Estimated by a model fitted to DFT

1. C40 TaGe₂(0001) covered by cubic AcH₂(110): ML-estimated r²SCAN+rVV10 work of separation 1.85 J/m²
2. hexagonal CdSe(112̄0) covered by monoclinic LuTaO₄(010): ML-estimated r²SCAN+rVV10 work of separation 0.6 J/m²